Surrogate-model predictions

estimated r2SCAN+rVV10 predicts that Co$_2$FeAl (110) grown on cubic ZrO$_2$ (110) (remark: this method failed a lab check: work of separation) has a work of separation of 1.5 J/m². estimated r2SCAN+rVV10 gives Ti (10$\bar{1}$0) grown on CuMnAs (100) a work of separation of 3.5 J/m². estimated r2SCAN+rVV10 predicts that TlBiS$_2$ (10$\bar{1}$1) grown on BaSe$_3$ (100) has a work of separation of 0.6 J/m². estimated r2SCAN+rVV10 predicts that an InTe (100) (Fm-3m)/K2PtCl6 (100) (Fm-3m) junction (remark: this method failed a lab check: work of separation) has a work of separation of 0.2 J/m². estimated r2SCAN+rVV10 gives P6/mmm HfB2(0001) on R3m MoS2(0001) (remark: this method failed a lab check: work of separation) a work of separation of 2.9 J/m². estimated r2SCAN+rVV10 gives SrNbO$_3$ (101) grown on cubic BN (100) (remark: this method failed a lab check: work of separation) a work of separation of 2.4 J/m². estimated r2SCAN+rVV10 gives SnS (100) grown on CaIn$_2$P$_2$ (10$\bar{1}$0) a work of separation of 0.5 J/m². estimated r2SCAN+rVV10 gives AgAlSe$_2$ (110) grown on YOF (0001) a work of separation of 0.5 J/m². estimated r2SCAN+rVV10 gives CaMg$_2$Sb$_2$ (0001) grown on SiC$_2$N$_4$ (111) a work of separation of 1.1 J/m². estimated r2SCAN+rVV10 predicts that Au$_2$O$_3$ (100) grown on K$_2$O (111) has a work of separation of 1.6 J/m². estimated r2SCAN+rVV10 predicts that Sr$_3$BiN (110) grown on SiC (110) [F$\bar{4}$3m] has a work of separation of 2 J/m². estimated r2SCAN+rVV10 predicts that Au (100) grown on PtGe (011) has a work of separation of 2.1 J/m². estimated r2SCAN+rVV10 predicts that Fd-3m LaPt2(110) on Fm-3m NaCl(110) (remark: this method failed a lab check: work of separation) has a work of separation of 0.9 J/m². estimated r2SCAN+rVV10 gives hexagonal Co (10$\bar{1}$0) grown on TiSi (210) a work of separation of 3.7 J/m². estimated r2SCAN+rVV10 gives Ba$_3$MgNb$_2$O$_9$ (01$\bar{1}$1) grown on tetragonal BaTiO$_3$ (100) a work of separation of 2.9 J/m². estimated r2SCAN+rVV10 predicts that Fm-3m KF(100) on R-3m GeSb2Te4(0001) has a work of separation of 0.2 J/m². estimated r2SCAN+rVV10 predicts that Cu (111) grown on Ti$_3$AlN (111) has a work of separation of 3.6 J/m². estimated r2SCAN+rVV10 predicts that Mg$_2$Ge (111) grown on LaYO$_3$ (110) has a work of separation of 1.2 J/m². estimated r2SCAN+rVV10 predicts that Pm-3m TiTc(110) on P-3m1 Ag2F(01-11) has a work of separation of 2.8 J/m². estimated r2SCAN+rVV10 predicts that WC (11$\bar{2}$0) grown on Ti$_2$O$_3$ (0001) has a work of separation of 3 J/m². estimated r2SCAN+rVV10 gives CoSi (110) grown on LiI (110) (remark: this method failed a lab check: work of separation) a work of separation of 0.5 J/m². estimated r2SCAN+rVV10 gives CoSi (110) with a Zn (0001) overlayer (remark: this method has passed no lab check, and failed one on pairs that react) a work of separation of 1.8 J/m². estimated r2SCAN+rVV10 predicts that NbO (100) grown on Ag (100) has a work of separation of 2.5 J/m². estimated r2SCAN+rVV10 gives Ti$_2$GaC (0001) grown on InI (010) (remark: this method failed a lab check: work of separation) a work of separation of 1.9 J/m².